Rough figures, taken from calculations and perturbed at random.

The approximate r²SCAN number for the segregation free energy at grain boundaries (ΔF_seg) of Mn-doped Cu at 900 K is -0.32 eV.
Within approximate HSE, the binding energy E_b (positive = bound) for neutral defects for Ti on Al's site next to interstitial H in alpha-Al2O3 (R-3c) comes to 2.20 eV.
The approximate r²SCAN functional places the E_rel (lowest found at r = 4.57 Å, q = -1, zero at the nearest pair) for F on O's site next to Sr on Zr's site in monoclinic ZrO2 (P21/c) at about 0.35 eV.
Going by approximate HSE, the binding energy E_b (positive = bound) for neutral defects for a complex of antisite silicon on the nitrogen sublattice and antisite silicon on the nitrogen sublattice in beta-N4Si3 (P6_3/m) should be about 4.8 eV.
The work of separation that approximate r2SCAN+rVV10 assigns to Nb3B4(001) on LaSF(001) (remark: this method failed a lab check: work of separation) is about 2.22 J/m².
